Li<sub>2</sub>CuVO<sub>4</sub> (No. 31), (110) surface by ML-r2SCAN+U => surface energy σ 0.5 J/m²
NaCl-type LaBi (100)/rutile-type CoF<sub>2</sub> (110) interface by ML-r2SCAN+rVV10 with HSE06 band edges (remark: this method failed a lab check) => n-type barrier height 1.9 eV